Estimated by a model fitted to DFT

crystal; symmetry; system; functional; remark; result
C; Fd-3m; Zr on C's site next to interstitial C; ML-predicted HSE06 hybrid DFT; shallow levels aren't counted; transition level above valence band (0/-1) 3.47 eV
Te1 Zn1; -; fluorine–titanium complex (F_Te–Ti_Zn); surrogate HSE06 hybrid DFT; shallow levels aren't counted; transition level above valence band (+2/+1) 0.26 eV
zinc-blende SiGe; -; boron–nitrogen complex (B_Si–N_Ge), chemically ordered alloy; ML-predicted HSE06 hybrid DFT; shallow levels aren't counted; transition level above valence band (0/-1) 0.75 eV
4H-SiC; -; manganese–nitrogen complex (Mn_i–N_i); ML-HSE06 hybrid DFT; shallow levels aren't counted; transition level above valence band (+1/0) 1.88 eV
theta-Al2O3; -; fluorine–lithium complex (F_O–Li_Al); ML-HSE06 hybrid DFT; shallow levels aren't counted; transition level above valence band (+1/0) 0.59 eV
monoclinic ZrO2; -; chlorine–tungsten complex (Cl_O–W_Zr); estimated HSE06 hybrid DFT; shallow levels aren't counted; transition level above valence band (-1/-2) 5 eV
wurtzite AlN; P63mc; Zn on Al's site next to interstitial Na; estimated HSE06 hybrid DFT; shallow levels aren't counted; transition level above valence band (+1/0) 0.34 eV
monoclinic HfO2; P21/c; vacancy of O next to interstitial N; estimated HSE06 hybrid DFT; shallow levels aren't counted; transition level above valence band (+5/+4) 0.64 eV
monoclinic Ga1 In1 O4 Zn1; P2/m; iron–zirconium complex (Fe_In–Zr_In), chemically ordered alloy; ML-predicted HSE06 hybrid DFT; shallow levels aren't counted; transition level above valence band (+2/+1) 0.1 eV
HfZrO4; Pc; Sr on Hf's site next to interstitial Cu, an ordered alloy; surrogate HSE06 hybrid DFT; shallow levels aren't counted; transition level above valence band (0/-1) 2.67 eV
beta-Si3N4; P63/m; germanium–phosphorus complex (Ge_Si–P_Si); ML-predicted HSE06 hybrid DFT; shallow levels aren't counted; transition level above valence band (+1/-1) 3.9 eV
antiferrodistortive SrTiO3; -; iron–iron complex (Fe_Sr–Fe_Sr); ML-predicted HSE06 hybrid DFT; shallow levels aren't counted; transition level above valence band (-1/-2) 3 eV
wurtzite BeO; P63mc; gallium–vacancy complex (Ga_Be–V_Be); ML-predicted HSE06 hybrid DFT; shallow levels aren't counted; transition level above valence band (-1/-3) 8.39 eV
argutite (GeO2); -; sulfur–nitrogen complex (S_O–N_i); ML-estimated HSE06 hybrid DFT; shallow levels aren't counted; transition level above valence band (+1/0) 2.26 eV
alpha-quartz SiO2; -; strontium–potassium complex (Sr_Si–K_i); ML-predicted HSE06 hybrid DFT; shallow levels aren't counted; transition level above valence band (0/-1) 2.44 eV
As1 Ga1; -; lithium–tellurium complex (Li_Ga–Te_As); ML-predicted HSE06 hybrid DFT; shallow levels aren't counted; transition level above valence band (0/-1) 0.07 eV
Si; -; palladium–carbon complex (Pd_Si–C_i); ML-predicted HSE06 hybrid DFT; shallow levels aren't counted; transition level above valence band (+1/0) 0.18 eV
cuprite (Cu2O); -; carbon–zinc complex (C_O–Zn_Cu); estimated HSE06 hybrid DFT; shallow levels aren't counted; transition level above valence band (0/-1) 1.33 eV
Ga1 N1; -; rhenium–vacancy complex (Re_Ga–V_N); ML-estimated HSE06 hybrid DFT; shallow levels aren't counted; transition level above valence band (+1/0) 2.16 eV
C-type Sc2O3; -; cadmium–manganese complex (Cd_Sc–Mn_i); ML-estimated HSE06 hybrid DFT; shallow levels aren't counted; transition level above valence band (+2/+1) 2.16 eV
hexagonal La2O3; -; iron–tungsten complex (Fe_La–W_La); ML-estimated HSE06 hybrid DFT; shallow levels aren't counted; transition level above valence band (+3/+2) 2.39 eV
sinoite (Si2N2O); -; niobium–sulfur complex (Nb_Si–S_N); ML-HSE06 hybrid DFT; shallow levels aren't counted; transition level above valence band (+1/0) 3.27 eV
zinc-blende CdTe; F-43m; Zn on Cd's site next to interstitial Fe; surrogate HSE06 hybrid DFT; shallow levels aren't counted; transition level above valence band (+2/+1) 0.39 eV
2H-MoS2; P63/mmc; carbon–potassium complex (C_S–K_i); ML-estimated HSE06 hybrid DFT; shallow levels aren't counted; transition level above valence band (0/-1) 0.84 eV